Sr6Cu5Pd [Immm]
functional: ML-r2SCAN
ε2 at 0.5 eV excluding the intraband (Drude) term: 13.8

ordered YP0.8As0.2 [I4]
functional: ML-r2SCAN
bulk modulus of elasticity: 85 GPa

Cd2SnTe2S2 [P2_1/m], (20-1) slab
functional: ML-r2SCAN+rVV10
predicted band gap energy at the crystal face: 0.59 eV

Tl2W3O12 [Pbcn], point defect Cl_O, in the growth environment that most promotes this defect
functional: ML-r2SCAN with HSE06 band edges
remark: further charges may be stable
energy of formation for net charge +1 with the electron chemical potential at the VBM: -1.34 eV